Calculated results with some random noise added

1. monoclinic ZrO2, Sr on Zr's site next to interstitial H: approximate HSE06 (remark: the host may rearrange around Sr_Zr–H_i(+2); a lower state of Sr_Zr–H_i(+2) may be missing; the host may rearrange around Sr_Zr–H_i(+1)) transition level below conduction band (+2/+1) 4.98 eV